Learned estimates of DFT results for real and hypothetical materials (not simulated directly).

| Crystal | Theory | Remark | Formation energy [eV/atom] |
|---|---|---|---|
| amorphous Zr57N19Ta12W12 | ML-r²SCAN | a learned potential made the glass | -0.46 |
| amorphous Si57B26P17 oxide | ML-r2SCAN+rVV10 | a learned potential made the glass | -2.73 |